Estimated by a model fitted to DFT

| crystal | case | theory | remark | transition level above valence band (0/-1) [eV] |
|---|---|---|---|---|
| monoclinic HfO2 | nearest-neighbour configuration of one Mo atom in place of a host Hf atom and interstitial C | ML-predicted HSE06 | shallow levels aren't counted | 3.48 |